Machine-learning estimates, not calculations

According to ML-predicted HSE06, Ga on P's site next to Lu on In's site in zinc-blende InP in F-43m has a binding energy of the complex for (Ga_{P}–Lu_{In}) (q = +2) from Ga_{P} (q = +2) + Lu_{In} (q = 0) (positive = bound) of 0.26 eV.
At the ML-estimated HSE06 level, a Ni–F defect pair (Ni_{i}–F_{i}) in cubic diamond (C) shows a binding energy of the complex for Fermi energy at the conduction band edge (positive = bound) of -0.03 eV.